* trigonal Sr2Be3SeS4 (P3, trigonal): ML-r2SCAN meta-GGA (remark: without LO-TO splitting) highest phonon wavenumber at q = 0 (without LO–TO splitting) 646 cm-1
* Sc4B4Pb3O11F8 (C2/c): ML-r2SCAN meta-GGA (remark: without LO-TO splitting) highest phonon wavenumber at q = 0 (without LO–TO splitting) 1283 cm-1
* PO2F (Pnma): ML-r2SCAN+rVV10 (remark: without LO-TO splitting) highest phonon wavenumber at q = 0 (without LO–TO splitting) 1346 cm-1
* BaSr3Ta6Sb2O24 (P21/c): ML-r2SCAN meta-GGA (remark: without LO-TO splitting) highest phonon wavenumber at q = 0 (without LO–TO splitting) 922 cm-1
* tetragonal MgEuInO4 (P4122, tetragonal): ML-r2SCAN+U (remark: without LO-TO splitting) highest phonon wavenumber at q = 0 (without LO–TO splitting) 634 cm-1
* tetragonal KCu7In8S16 (I-4, tetragonal): ML-r2SCAN meta-GGA (remark: without LO-TO splitting) highest phonon wavenumber at q = 0 (without LO–TO splitting) 339 cm-1
* monoclinic Zn2Be11S12 (C2, monoclinic): ML-r2SCANh (remark: without LO-TO splitting) highest phonon wavenumber at q = 0 (without LO–TO splitting) 679 cm-1
* cubic Lu4P2O9 (Ia-3d, cubic): ML-r2SCANh (remark: without LO-TO splitting) highest phonon wavenumber at q = 0 (without LO–TO splitting) 963 cm-1
* TlNpH2Br8 (P-1): ML-r2SCAN meta-GGA (remark: without LO-TO splitting) highest phonon wavenumber at q = 0 (without LO–TO splitting) 1217 cm-1
* triclinic CaLa2In2S4 (P-1, triclinic): ML-r2SCAN+rVV10 (remark: without LO-TO splitting) highest phonon wavenumber at q = 0 (without LO–TO splitting) 281 cm-1
* triclinic CaRb2TiSe3S (P1, triclinic): ML-r2SCAN+rVV10 (remark: without LO-TO splitting) highest phonon wavenumber at q = 0 (without LO–TO splitting) 424 cm-1
* trigonal CaBe2P2 (P-3m1, trigonal): ML-r2SCAN meta-GGA (remark: without LO-TO splitting) highest phonon wavenumber at q = 0 (without LO–TO splitting) 518 cm-1
* Be2PtO3 (P42/mmc): ML-r2SCANh (remark: without LO-TO splitting) highest phonon wavenumber at q = 0 (without LO–TO splitting) 913 cm-1
* PbSi15F64 (P-43m): ML-r2SCAN meta-GGA (remark: without LO-TO splitting) highest phonon wavenumber at q = 0 (without LO–TO splitting) 1009 cm-1
* rhombohedral ordered AlAs0.5P0.5 (R3m, rhombohedral): ML-r2SCAN+rVV10 (remark: without LO-TO splitting) highest phonon wavenumber at q = 0 (without LO–TO splitting) 439 cm-1
* monoclinic In2Tl2AsP3 (Pc, monoclinic): ML-r2SCAN meta-GGA (remark: without LO-TO splitting) highest phonon wavenumber at q = 0 (without LO–TO splitting) 319 cm-1
* rhombohedral Na3Ca5Bi2As3P2O20 (R3m, rhombohedral): ML-r2SCAN meta-GGA (remark: without LO-TO splitting) highest phonon wavenumber at q = 0 (without LO–TO splitting) 1045 cm-1
* tetragonal Sc2PtGa2 (P4/mbm, tetragonal): ML-r2SCAN meta-GGA (remark: without LO-TO splitting) highest phonon wavenumber at q = 0 (without LO–TO splitting) 266 cm-1
* orthorhombic NiF3 (nickel trifluoride) (Pnma, orthorhombic): ML-r2SCAN meta-GGA (remark: without LO-TO splitting) highest phonon wavenumber at q = 0 (without LO–TO splitting) 626 cm-1
* FeSrF6 (R-3): ML-r2SCAN+U (remark: without LO-TO splitting) highest phonon wavenumber at q = 0 (without LO–TO splitting) 606 cm-1
* orthorhombic Ca2MgBi2 (Cmc21, orthorhombic): ML-r2SCAN meta-GGA (remark: without LO-TO splitting) highest phonon wavenumber at q = 0 (without LO–TO splitting) 257 cm-1
* tetragonal SrMg2TlHgGeSe7 (I4mm, tetragonal): ML-r2SCAN+rVV10 (remark: without LO-TO splitting) highest phonon wavenumber at q = 0 (without LO–TO splitting) 311 cm-1
* rhombohedral V6IrO12 (R-3, rhombohedral): ML-r2SCAN meta-GGA (remark: without LO-TO splitting) highest phonon wavenumber at q = 0 (without LO–TO splitting) 716 cm-1
* rhombohedral YInN2 (R-3m, rhombohedral): ML-r2SCAN meta-GGA (remark: without LO-TO splitting) highest phonon wavenumber at q = 0 (without LO–TO splitting) 536 cm-1
* monoclinic Y2MgSiO6 (P21/c, monoclinic): ML-r2SCAN meta-GGA (remark: without LO-TO splitting) highest phonon wavenumber at q = 0 (without LO–TO splitting) 753 cm-1
* monoclinic Cs2MnGe2SeS4 (P21/c, monoclinic): ML-r2SCAN+rVV10 (remark: without LO-TO splitting) highest phonon wavenumber at q = 0 (without LO–TO splitting) 402 cm-1
* orthorhombic Ba5Ga4Se10 (Fmm2, orthorhombic): ML-r2SCAN+rVV10 (remark: without LO-TO splitting) highest phonon wavenumber at q = 0 (without LO–TO splitting) 293 cm-1
* trigonal Ca3As2 (calcium arsenide) (P-3m1, trigonal): ML-r2SCAN+rVV10 (remark: without LO-TO splitting) highest phonon wavenumber at q = 0 (without LO–TO splitting) 228 cm-1
* monoclinic Ba3InSi (C2/m, monoclinic): ML-r2SCAN meta-GGA (remark: without LO-TO splitting) highest phonon wavenumber at q = 0 (without LO–TO splitting) 243 cm-1
* monoclinic Na2GdTi3VO11 (P21/c, monoclinic): ML-r2SCAN meta-GGA (remark: without LO-TO splitting) highest phonon wavenumber at q = 0 (without LO–TO splitting) 901 cm-1
* Zr2SiO6 (Pbcn): ML-r2SCAN meta-GGA (remark: without LO-TO splitting) highest phonon wavenumber at q = 0 (without LO–TO splitting) 918 cm-1
* tetragonal VAs4O8F (P4mm, tetragonal): ML-HSE06 hybrid DFT (remark: without LO-TO splitting) highest phonon wavenumber at q = 0 (without LO–TO splitting) 958 cm-1